A fitted model's guesses for known or invented materials (not calculations)

[ML-r²SCAN] orthorhombic Hg2Mg2Li3Tl5Na2S14 [C222, no. 21], neutral V_Tl, Tl-rich regime: ΔE_f = 2.8 eV
[ML-r²SCAN] Y2Sc16Cr3Rh15C6 [P4/mbm], neutral Rh vacancy, Rh-rich: ΔE_f = 1.5 eV